Surrogate-model predictions

With ML-predicted HSE06, we obtain for a complex of Te substituting for O and a N atom at an interstitial site in m-HfO2 (remark: shallow levels aren't counted) a thermodynamic charge transition level (+5/+4) from the valence band of 1.08 eV.